According to ML-r2SCAN, amorphous SiO2/HfO2 with a mixed-oxide dipole layer (75% P, 25% In) (remark: a learned potential made the glass; this method failed a lab check; the HfO2 is largely crystalline) has a threshold-voltage change (ΔVTH) of -0.39 V.
At the ML-r2SCAN with hybrid band edges level, an amorphous Ca0.6Si0.4O1.4 gate dielectric on molybdenum diselenide monolayer (remark: a learned potential made the glass; this method failed a lab check) shows a ΔEc (barrier for electrons) of 3.0 eV.
According to ML-r2SCAN, a neutral Sc vacancy in ScSbO4 in I41/amd (Sc-rich) has a formation energy E_f of 15.0 eV.
According to ML-r2SCAN+rVV10, cubic sodium chloride (110) covered by cubic V3Sn(110), lattice match 3 (remark: this method failed a lab check) has an interfacial work of separation of 1.0 J m⁻².